# Neural-network predictions for real and hypothetical materials

[ML-r²SCAN] U2N2Te (space group I4/mmm), v_N^{×} center, N-rich: ΔEf = 3.46 eV
[ML-r²SCAN+rVV10] BaLi2SiS4 (110) surface (space group I-42m): ionization potential = 4.95 eV
[ML-r²SCAN] Mo3Si/ZnS (110) Schottky contact: interfacial energy σ = 1.60 J/m²
[an ML model of the study of adsorption in HSE06 (starting from r²SCAN's structures)] PbMnTb (10-12) surface (space group P6_3mc): oxygen adsorption energy calculated with the HSE06 hybrid functional = -2.50 eV